Neural-network predictions for materials that may not exist (not calculations):

Within ML-r²SCAN, Ni46Si22Ta18Al14 glass (remark: a learned potential made the glass) is found to have a dens. of 9.0 g/cm3.
amorphous In2O3/Al2O3/B2O3-doped TeO2 (12.6 mol% In2O3, 3.6 mol% Al2O3 and 3.6 mol% B2O3) was studied in ML-r2SCAN+rVV10 (remark: a learned potential made the glass), where its dens. equals 5.5 g/cm3.
amorphous Te51Cr49 was studied in ML-r2SCAN+rVV10 (remark: a learned potential made the glass), where its dens. equals 5.7 g/cm3.
amorphous Fe70Ba15Si15 oxynitride with 34% N was studied in ML-r2SCAN+rVV10 (remark: a learned potential made the glass), where its dens. equals 4.8 g/cm3.
Within ML-r2SCAN+rVV10, amorphous Si17Se51S32 (remark: a learned potential made the glass) is found to have a dens. of 3.1 g/cm3.
amorphous La0.88Al0.09In0.03O0.53N0.65 was studied in ML-r2SCAN+rVV10 (remark: a learned potential made the glass), where its dens. equals 6.0 g/cm3.
amorphous B2O3-CaO-WO3 (36.4 mol% CaO and 12.1 mol% WO3, balance B2O3) was studied in ML-r2SCAN+rVV10 (remark: a learned potential made the glass), where its dens. equals 2.9 g/cm3.
Within ML-r2SCAN+rVV10, amorphous ZnO-Y2O3-TiO2 (24.2 mol% Y2O3 and 16.1 mol% TiO2, balance ZnO) (remark: a learned potential made the glass) is found to have a dens. of 5.2 g/cm3.